Output of a DFT surrogate (not calculations)

ML-r2SCAN+U gives a (0 1 0) slab of FeSr$_{4}$AsO$_{8}$ (#65) (from the bulk band edges) an ionisation energy of 3.57 eV. ML-GW (G₀W₀@r2SCAN) gives Nb2(SO3)2(SO4) (C2/c) an estimated electronic band gap of 2.59 eV. ML-r2SCAN+rVV10 with HSE06 band edges gives a film of rhombohedral LaCuO$_{2}$(11$\bar{2}$0) on orthorhombic LaAsTe(001) a valence band lineup (film measured from the substrate) of -2.13 eV. ML-r2SCAN meta-GGA predicts that Co$_{0.53}$Al$_{0.26}$P$_{0.15}$Cr$_{0.06}$ amorphous alloy (remark: a learned potential made the glass) has a formation energy of -0.23 eV atom⁻¹. ML-r2SCAN+rVV10 gives a (1 1 1) slab of SnMnBr$_{4}$ (#12) (from the bulk band edges) an ionisation energy of 6.02 eV. ML-r2SCAN meta-GGA predicts that Sn$_{5}$Ga (#65) has a plasma frequency of 9.50 eV. ML-r2SCAN+rVV10 gives AgK$_{5}$Sb$_{2}$ (#166) an estimated electronic band gap of 1.32 eV. ML-HSE06 with spin–orbit coupling gives an InP/AlGaAs (18.75% Al) heterostructure (substrate: AlP(001)) (remark: this method failed a lab check) a valence band lineup (first layer measured from the second layer) of -0.20 eV. ML-r2SCAN meta-GGA gives amorphous Co57Fe25B18 (remark: a learned potential made the glass; the modulus is about 15% above a fully relaxed glass's) a Young's modulus E of 175 GPa. ML-RPBE predicts that the (0001) surface of Pd4Ag3Hg (R-3m) has a hydrogen adsorption energy calculated with the RPBE functional of -0.23 eV. ML-r2SCAN meta-GGA predicts that a (0 0 1) slab of RuNa$_{2}$O$_{3}$ (#12) has a specific surface energy of 1.03 J/m^2. ML-HSE06 hybrid DFT predicts that GeOS (#24) has an estimated electronic band gap of 3.85 eV. ML-r2SCAN meta-GGA gives a (10$\bar{1}$1) slab of InGeSbO$_{6}$ (#149) an ionisation energy of 7.61 eV. ML-HSE06 hybrid DFT predicts that Sn$_{2}$RuPdTa$_{2}$ (#122) has an estimated electronic band gap of 1.14 eV. ML-DFT (PBEsol) predicts that ReY$_{3}$C (#63) has an E$_{form}$ of -0.13 eV atom⁻¹. ML-r2SCAN meta-GGA predicts that NiGdC$_{2}$ (#38) has a G of 103 GPa. ML-r2SCAN+rVV10 gives Be and Cu on each other's sites in CuBe2ScTe4 (I-42m) (charge: 0) a close anti-site pair energy of 0.00 eV. ML-r2SCAN meta-GGA predicts that Li2Ga2Ag2S5 (P4/nmm) has an average electron effective mass of 0.29 m₀. ML-r2SCAN and r2SCAN+rVV10 gives Sr$_{4}$OBr$_{6}$ (#143) a static relative permittivity of 8.0. ML-r2SCAN meta-GGA predicts that ferroelectric KDP has a static relative permittivity of 5.55. ML-r2SCAN+rVV10 gives the (112) surface of Ag2SeS2 (P4/mmm) a work function of 5.09 eV. ML-HSE06 hybrid DFT predicts that C24F28B2N16O2Sr (P-1) has an estimated electronic band gap of 3.93 eV. ML-HSE06 with spin–orbit coupling predicts that an Al$_{0.1875}$Ga$_{0.8125}$As$_{0.375}$P$_{0.625}$/SiGe (84.375% Ge) heterostructure (substrate: GaAs(110)) (remark: this method failed a lab check) has a conduction band lineup (second layer measured from the first layer) of -0.24 eV. ML-r2SCAN meta-GGA predicts that a (0 1 0) slab of RhAsO$_{4}$ (#62) has an ionisation energy of 6.94 eV. ML-r2SCAN+rVV10 gives tetragonal BaTe$_{3}$(100) grown on rhombohedral Al$_{2}$O$_{3}$(01$\bar{1}$2) (remark: this method failed a lab check) a separation work of 0.48 J/m^2. ML-HSE06 with spin–orbit coupling predicts that an In$_{0.125}$Al$_{0.6875}$Ga$_{0.1875}$As$_{0.875}$P$_{0.125}$/Al$_{0.75}$Ga$_{0.25}$As$_{0.875}$P$_{0.125}$ heterostructure (substrate: GaAs(001)) (remark: this method failed a lab check) has a valence band lineup (first layer measured from the second layer) of 0.07 eV. ML-r2SCAN with HSE06 band edges gives interstitial Cu in Ba2TiSi2O8 (P4bm) (in the growth that favours it most) (remark: further charges may be stable) a formation energy ΔE$_{f}$ with the Fermi level at the center of the bandgap of 1.48 eV. ML-HSE06, on the structure from r2SCAN gives V3Cu2Te3Mo3PtO24 (P21) a high-frequency dielectric constant (HSE06) of 4.64. ML-r2SCAN meta-GGA predicts that Cu2GeSiTe4 (Fmm2) has an electron-phonon resistivity at 300 K of 69 μΩ·cm. ML-DFT (PBEsol) gives Sn3Mg2Ga9 (Immm) a bulk modulus of 56 GPa. ML-r2SCAN meta-GGA gives InCaSrN (#63) an E$_{form}$ of -0.74 eV atom⁻¹. ML-RPBE predicts that the (112) surface of ThCu2P2 (P4/nmm) has a hydrogen adsorption energy calculated with the RPBE functional of -0.31 eV.